Rough figures, taken from calculations and perturbed at random.

Going by approximate DFT-HSE06, the Eb for (Al_Si–C_i) (q = +3) from Al_Si (q = 0) + C_i (q = +2) + h⁺ (> 0 is attractive) for an aluminum dopant on a silicon site complexed with a carbon self-interstitial in 4H-silicon carbide should be about 1.47 eV.
Note that the approximate DFT-r2SCAN most negative segregation energy for O-doped Ag at 850 K is about -1.0 eV.
For a system consisting of W0.75Mo0.25Te2/MoS2 bilayer (remark: this method failed a lab check: barrier for holes), the approximate r2SCAN+rVV10 with HSE06 band edges band offset VBM(bottom layer) − VBM(top layer) is about -0.72 eV.
Property: segregation energy E_seg from the GaAs interior; system: S_As or S_P at the In0.5Ga0.5P/GaAs(001) interface (1.56×10¹⁴ per cm²); approximate DFT-HSE06 value: -0.2 eV.
Method: approximate r2SCAN with HSE06 band edges; property: hole Schottky barrier; structure: a VNi2Ga/InAlAs2(001) Schottky contact (remark: this method failed its lab check); value: 1.54 eV.
Here the band offset VBM(film) − VBM(substrate) for P63/mmc WSe2(0001) on P2/c YTaO4(001) is given by approximate r2SCAN+rVV10 with HSE06 band edges as about 2.9 eV.
For the per-defect segregation energy of a (11-23) grain boundary in ruthenium doped substitutionally with sulfur at the site of small local atomic volume, approximate DFT-r2SCAN yields about -2.27 eV.
The approximate dielectric-dependent hybrid + SOC result for the band offset CBM(second layer) − CBM(first layer) of the junction between β-Ga1.75Al0.25O3 and β-Ga0.75Al1.25O3 grown on β-Al0.5Ga1.5O3(001) is 0.9 eV.
The short answer is that the approximate DFT-HSE06 Eb for neutral pair from neutral constituents (> 0 is attractive) for a fluorine interstitial complexed with an oxygen interstitial in 4H-silicon carbide is 2.49 eV.
Note that the approximate DFT-HSE06 (2+/3+) triple donor level above the valence band for a nitrogen dopant on an oxygen site in HZO (Pc, #7, an ordered alloy) is about 1.59 eV.
In the case of a scandium dopant on a gallium site complexed with a zinc dopant on a gallium site in gallium nitride, the energy of the lowest-lying structure found with net charge -1 and pair distance 4.5 Å, referenced to the closest pair from approximate DFT-r2SCAN is about -0.15 eV.
Applied to diffusion of the Ga_Rh-V_Rh complex in rhodium, approximate DFT-r2SCAN gives the three-dimensional migration energy as 1.70 eV.
The segregation energy relative to the bulk for substitutional As on Si site 2 (1 Ti and 4 Si neighbors) in layer 2 of the a-Ti0.50Si0.50/Si interface (sample 26), according to approximate r2SCAN (VASP, unrelaxed, k points: 4), is about -0.5 eV.
Property: energy of the lowest-lying structure found with net charge -1 and pair distance 3.64 Å, referenced to the closest pair; system: a carbon dopant on an oxygen site complexed with a titanium dopant on a gallium site in monoclinic gallium oxide; approximate DFT-r2SCAN value: 0.11 eV.
This section concerns Zn_Al or Zn_Ga at the Al0.25Ga0.75As/GaAs(001) interface (1.56×10¹⁴ per cm²), whose segregation energy E_seg from the Al0.25Ga0.75As interior in approximate DFT-HSE06 is about 0.00 eV.
